According to ML-r2SCAN+rVV10, bilayer TaIrSe4 (remark: this method failed a lab check) has a work of separation of 0.34 J/m². At the ML-r2SCAN level, K2CaV4O12 (P4/nbm) shows a hole mass of 5 m_e. According to ML-r2SCAN+rVV10, C₄H₆N₂O₄S (P-1) has a formation energy of -0.5 eV/atom. At the ML-r2SCAN level, the interchange of one Y atom and one Ge atom in Co₂Y₆Ge (Immm) (charge: 0) shows an energy to exchange two nearby atoms of 2.5 eV. According to ML-r2SCAN+rVV10, amorphous Zr85Ba15 oxide (remark: a learned potential made the glass) has a Young's modulus of 112 GPa. According to ML-HSE06 + spin-orbit coupling, an In₀.₀₆₂₅Ga₀.₉₃₇₅As₀.₅₆₂₅Sb₀.₄₃₇₅/Zn₀.₄₃₇₅Cd₀.₄₃₇₅Mg₀.₁₂₅Se heterostructure, coherently strained to (110)-oriented InAs (remark: this method failed a lab check) has an electron barrier from the first layer into the second of 0.1 eV. According to ML-r2SCAN+rVV10, Fm-3m CaS(100) covered by P6₃/mmc CuS(0001) (remark: this method failed a lab check) has a work of separation of 0.8 J/m². At the ML-r2SCAN level, CsRbTlAlS4 (C2) shows a shear modulus of 8 GPa.